Rough figures, taken from calculations and perturbed at random.

The approximate DFT (r2SCAN) data give the Em in the (0 0 1) plane for diffusion of silicon-site bismuth via silicon vacancies in 4H-SiC (P6₃mc, +1 charge state, unpaired electrons: 2) as about 6.39 eV.
[approximate DFT (r2SCAN)] The E_mig for 3D diffusion for vanadium interstitial migration in rock-salt MgO (Fm-3m, +2 charge state, unpaired electrons: 3) (remark: In r2SCAN a form with the displaced host atom further from the guest, or the host further rearranged, lies up to 0.2 eV below the lowest compact form) is about 1.44 eV.
In the approximate hybrid DFT (HSE06) description of indium interstitial migration in zircon-type ZrSiO₄ (I4₁/amd, +3 charge state), the migration energy barrier along the [0 0 1] direction is 0.18 eV.
At the approximate DFT (r2SCAN) level, the E_mig for 3D diffusion for diffusion of nickel-site tantalum via nickel vacancies in fcc Ni (Fm-3m) is 1.0 eV.
Within approximate hybrid DFT (HSE06), the E_mig for 3D diffusion for antimony interstitial migration in fluorite-type CaF₂ (Fm-3m, +3 charge state) (remark: 4 of the search's elastic bands or relaxations gave no result, which could hide a lower path; r2SCAN's barrier changed by -0.60 eV from the smaller supercell to the larger, so it may not be converged in the cell's size) comes to 1.7 eV.
